Machine-learning estimates for possibly hypothetical materials:

When Ni4Cu3Ge2 (C2/m) is calculated with ML-r2SCAN, the R at λ = 450 nm is 46.7 %.